1. MgCd₄Te₅ (space group I-4m2, no. 119), substitutional O impurity at the Te site (O(Te)): ML-hybrid DFT (HSE06) (remark: further charges may be stable) transition level ε(0/-) measured from the VBM 1.78 eV
2. CuP₂O₄(110) (space group P4₂/mbc, no. 135): ML-r2SCAN+U+rVV10 IP 6.39 eV
3. MoSi₂N₄ monolayer on a Ga(010) electrode: ML-r2SCAN+rVV10 with HSE06 band edges (remark: this method failed a lab check) n-SBH 0.79 eV
4. crystalline IrMo deposited on a-HfO₂, interfacial oxygen 4.5 nm⁻²: ML-DFT (r2SCAN) (remark: a learned potential made the glass; this method failed a lab check) WF_eff 4.86 eV
5. GaLa (space group R-3m, no. 166): ML-PBEsol + SOC bulk resistivity at room temperature 92 μΩ cm
6. MgCoSn4 (space group I4/mcm): ML-DFT (r2SCAN) plasma energy ħω_p 3.84 eV
7. hexagonal C(0001) contact on tetragonal PbTiO₃(100): ML-r2SCAN+rVV10 with HSE06 band edges (remark: this method failed a lab check) n-SBH 1.51 eV
8. Al₀.₈₇₅Ga₀.₁₂₅As/AlAs₀.₄₃₇₅Sb₀.₅₆₂₅ on a (110) InP substrate: ML-HSE06 + SOC (remark: this method failed a lab check) CBO (second layer relative to the first layer) 0.10 eV
9. YNiO₂ (space group P6₃/mmc, no. 194), substitutional S impurity at the O site (S(O)): ML-r2SCAN with HSE06 band edges (remark: further charges may be stable) transition level ε(+/0) measured from the VBM 0.48 eV
10. amorphous Al16As26S58: ML-r2SCAN+D3 (remark: a learned potential made the glass) ΔE_form -0.43 eV/atom
11. Mn₂AlNiSn₄Ir (space group Pmmn, no. 59): ML-DFT (r2SCAN) formation energy per atom -0.24 eV/atom
12. GaAs₀.₅Sb₀.₅/Al₀.₈₁₂₅Ga₀.₁₈₇₅As on a (110) Ge substrate: ML-HSE06 + SOC (remark: this method failed a lab check) CBO (second layer relative to the first layer) 0.11 eV